# ML estimates for materials that may not exist (not simulated directly)

Calculations on the (112) face of Ca₂SnSe₄ [Pnma] with ML-DFT-r2SCAN yield an ionization potential of 5.52 eV.